{"compound": "KTaO3/Ba0.5Pb0.5HfO3 on K0.5Ag0.5NbO3(001)", "method": "an ML model of a dielectric-dependent hybrid + SOC", "remark": "this method failed a lab check", "conduction-band offset (Ba0.5Pb0.5HfO3 minus KTaO3) [eV]": 0.85}
{"compound": "β-Al1.5In0.5O3/β-Al0.25In0.25Ga1.5O3 on β-AlGaO3(001)", "method": "an ML model of a dielectric-dependent hybrid + SOC", "remark": "this method failed a lab check", "conduction-band offset (β-Al0.25In0.25Ga1.5O3 minus β-Al1.5In0.5O3) [eV]": -0.79}
{"compound": "interface of KSb0.5Ta0.5O3 with Pb0.5Sr0.5TiO3 grown on SrSnO3(001)", "method": "an ML model of a dielectric-dependent hybrid + SOC", "remark": "this method failed a lab check", "conduction-band offset (Sr0.5Pb0.5TiO3 minus KTa0.5Sb0.5O3) [eV]": -0.85}
{"compound": "β-Al0.25In0.25Ga1.5O3/β-In0.25Ga1.75O3 on β-Ga2O3(001)", "method": "an ML model of a dielectric-dependent hybrid + SOC", "remark": "this method failed a lab check", "conduction-band offset (β-In0.25Ga1.75O3 minus β-Al0.25In0.25Ga1.5O3) [eV]": -0.17}
{"compound": "interface of β-Ga2O3 with β-AlGa0.75In0.25O3 grown on β-Al0.25Ga1.75O3(−201)", "method": "an ML model of a dielectric-dependent hybrid + SOC", "remark": "this method failed a lab check", "conduction-band offset (β-AlIn0.25Ga0.75O3 minus β-Ga2O3) [eV]": 0.63}
{"compound": "β-Sc2Se3/β-AlIn0.5Ga0.5O3 on β-AlGaO3(−201)", "method": "an ML model of a dielectric-dependent hybrid + SOC", "remark": "this method failed a lab check", "conduction-band offset (β-AlIn0.5Ga0.5O3 minus β-Sc2Se3) [eV]": 0.51}
{"compound": "interface of β-Ga1.75Al0.25O3 with β-In0.25Al0.75ScO3 grown on β-Al0.25Ga1.75O3(−201)", "method": "an ML model of a dielectric-dependent hybrid + SOC", "remark": "this method failed a lab check", "conduction-band offset (β-Al0.75In0.25ScO3 minus β-Al0.25Ga1.75O3) [eV]": 1.28}
{"compound": "interface of β-AlGa0.5In0.5O3 with β-Al0.75In0.5Ga0.75O3 grown on β-Al0.5Ga1.5O3(010)", "method": "an ML model of a dielectric-dependent hybrid + SOC", "remark": "this method failed a lab check", "conduction-band offset (β-Al0.75In0.5Ga0.75O3 minus β-AlIn0.5Ga0.5O3) [eV]": -0.08}
{"compound": "interface of CaSnO3 with Y0.5La0.5ScO3 grown on SrTiO3(001)", "method": "an ML model of a dielectric-dependent hybrid + SOC", "remark": "this method failed a lab check", "conduction-band offset (La0.5Y0.5ScO3 minus CaSnO3) [eV]": 2.13}
{"compound": "interface of Sr0.5Pb0.5Hf0.75Ge0.25O3 with BiInO3 grown on Sr0.5Ca0.5ZrO3(001)", "method": "an ML model of a dielectric-dependent hybrid + SOC", "remark": "this method failed a lab check", "conduction-band offset (BiInO3 minus Sr0.5Pb0.5Hf0.75Ge0.25O3) [eV]": -0.63}
{"compound": "BiScO3/K0.5Ag0.5Ta0.25Sb0.75O3 on K0.5Na0.5Ta0.25Nb0.75O3(001)", "method": "an ML model of a dielectric-dependent hybrid + SOC", "remark": "this method failed a lab check", "conduction-band offset (K0.5Ag0.5Ta0.25Sb0.75O3 minus BiScO3) [eV]": -1.65}
{"compound": "interface of CaSnO3 with Pb0.5Sr0.5TiO3 grown on SrTiO3(001)", "method": "an ML model of a dielectric-dependent hybrid + SOC", "remark": "this method failed a lab check", "conduction-band offset (Sr0.5Pb0.5TiO3 minus CaSnO3) [eV]": -0.75}
{"compound": "interface of β-Ga1.5In0.5O3 with β-Al1.5In0.25Ga0.25O3 grown on β-Al0.75In0.5Ga0.75O3(010)", "method": "an ML model of a dielectric-dependent hybrid + SOC", "remark": "this method failed a lab check", "conduction-band offset (β-Al1.5In0.25Ga0.25O3 minus β-In0.5Ga1.5O3) [eV]": 1.35}
{"compound": "interface of KNbO3 with LaGa0.75Al0.25O3 grown on NaTaO3(001)", "method": "an ML model of a dielectric-dependent hybrid + SOC", "remark": "this method failed a lab check", "conduction-band offset (LaAl0.25Ga0.75O3 minus KNbO3) [eV]": 2.92}
{"compound": "interface of β-Ga1.25Al0.75O3 with β-Al1.5In0.25Ga0.25O3 grown on β-Al0.5In0.25Ga1.25O3(001)", "method": "an ML model of a dielectric-dependent hybrid + SOC", "remark": "this method failed a lab check", "conduction-band offset (β-Al1.5In0.25Ga0.25O3 minus β-Al0.75Ga1.25O3) [eV]": 0.26}
{"compound": "interface of BaTi0.75Sn0.25O3 with SrSnO3 grown on LaAl0.25Sc0.75O3(001)", "method": "an ML model of a dielectric-dependent hybrid + SOC", "remark": "this method failed a lab check", "conduction-band offset (SrSnO3 minus BaSn0.25Ti0.75O3) [eV]": 0.30}
{"compound": "interface of β-Ga1.75In0.25O3 with β-Al1.25In0.25Ga0.5O3 grown on β-AlGaO3(010)", "method": "an ML model of a dielectric-dependent hybrid + SOC", "remark": "this method failed a lab check", "conduction-band offset (β-Al1.25In0.25Ga0.5O3 minus β-In0.25Ga1.75O3) [eV]": 1.04}
{"compound": "interface of β-Ga1.5In0.5O3 with β-Ga1.5Al0.5O3 grown on β-Al1.25In0.5Ga0.25O3(−201)", "method": "an ML model of a dielectric-dependent hybrid + SOC", "remark": "this method failed a lab check", "conduction-band offset (β-Al0.5Ga1.5O3 minus β-In0.5Ga1.5O3) [eV]": 0.44}
{"compound": "interface of β-Al1.25In0.25Ga0.5O3 with β-Ga1.25Al0.75O3 grown on β-Al0.5In0.25Ga1.25O3(−201)", "method": "an ML model of a dielectric-dependent hybrid + SOC", "remark": "this method failed a lab check", "conduction-band offset (β-Al0.75Ga1.25O3 minus β-Al1.25In0.25Ga0.5O3) [eV]": -0.23}
{"compound": "β-Al1.25In0.5Ga0.25O3/β-Ga2O3 on β-Al0.5Ga1.5O3(−201)", "method": "an ML model of a dielectric-dependent hybrid + SOC", "remark": "this method failed a lab check", "conduction-band offset (β-Ga2O3 minus β-Al1.25In0.5Ga0.25O3) [eV]": -0.57}
{"compound": "interface of β-Ga1.5Al0.5O3 with β-Al0.25In0.25Ga1.5O3 grown on β-Al1.5Ga0.5O3(010)", "method": "an ML model of a dielectric-dependent hybrid + SOC", "remark": "this method failed a lab check", "conduction-band offset (β-Al0.25In0.25Ga1.5O3 minus β-Al0.5Ga1.5O3) [eV]": -0.59}
{"compound": "interface of NaNbO3 with LaSc0.5Al0.5O3 grown on KTaO3(001)", "method": "an ML model of a dielectric-dependent hybrid + SOC", "remark": "this method failed a lab check", "conduction-band offset (LaAl0.5Sc0.5O3 minus NaNbO3) [eV]": 3.02}
{"compound": "interface of PbHfO3 with NaSbO3 grown on Ba0.5Pb0.5Sn0.5Ti0.5O3(001)", "method": "an ML model of a dielectric-dependent hybrid + SOC", "remark": "this method failed a lab check", "conduction-band offset (NaSbO3 minus PbHfO3) [eV]": -2.04}
{"compound": "interface of CaTi0.75Sn0.25O3 with Pb0.5Ba0.5HfO3 grown on CaSn0.25Ti0.75O3(001)", "method": "an ML model of a dielectric-dependent hybrid + SOC", "remark": "this method failed a lab check", "conduction-band offset (Ba0.5Pb0.5HfO3 minus CaSn0.25Ti0.75O3) [eV]": 0.37}
{"compound": "BaTiO3/PbHf0.25Ti0.75O3 on CaZrO3(001)", "method": "an ML model of a dielectric-dependent hybrid + SOC", "remark": "this method failed a lab check", "conduction-band offset (PbHf0.25Ti0.75O3 minus BaTiO3) [eV]": 0.02}
{"compound": "interface of LaIn0.25Ga0.75O3 with BiAlO3 grown on LSAT(001)", "method": "an ML model of a dielectric-dependent hybrid + SOC", "remark": "this method failed a lab check", "conduction-band offset (BiAlO3 minus LaGa0.75In0.25O3) [eV]": -2.07}
{"compound": "interface of YIn0.75Al0.25O3 with Sr0.5Ba0.5TiO3 grown on NdScO3(001)", "method": "an ML model of a dielectric-dependent hybrid + SOC", "remark": "this method failed a lab check", "conduction-band offset (Ba0.5Sr0.5TiO3 minus YAl0.25In0.75O3) [eV]": -1.72}
{"compound": "interface of β-AlGaO3 with β-Ga1.75In0.25O3 grown on β-AlGaO3(001)", "method": "an ML model of a dielectric-dependent hybrid + SOC", "remark": "this method failed a lab check", "conduction-band offset (β-In0.25Ga1.75O3 minus β-AlGaO3) [eV]": -1.23}
{"compound": "CaHfO3/La0.5Y0.5Al0.25Lu0.75O3 on Y0.5Bi0.5ScO3(001)", "method": "an ML model of a dielectric-dependent hybrid + SOC", "remark": "this method failed a lab check", "conduction-band offset (La0.5Y0.5Al0.25Lu0.75O3 minus CaHfO3) [eV]": 0.68}
{"compound": "Ba0.5Sr0.5TiO3/BaZr0.5Ge0.5O3 on PbSnO3(001)", "method": "an ML model of a dielectric-dependent hybrid + SOC", "remark": "this method failed a lab check", "conduction-band offset (BaZr0.5Ge0.5O3 minus Ba0.5Sr0.5TiO3) [eV]": 2.35}
{"compound": "interface of PbSnO3 with Pb0.5Ba0.5ZrO3 grown on PbSnO3(001)", "method": "an ML model of a dielectric-dependent hybrid + SOC", "remark": "this method failed a lab check", "conduction-band offset (Ba0.5Pb0.5ZrO3 minus PbSnO3) [eV]": 1.23}
{"compound": "interface of PbTiO3 with LaAlO3 grown on LaScO3(001)", "method": "an ML model of a dielectric-dependent hybrid + SOC", "remark": "this method failed a lab check", "conduction-band offset (LaAlO3 minus PbTiO3) [eV]": 1.81}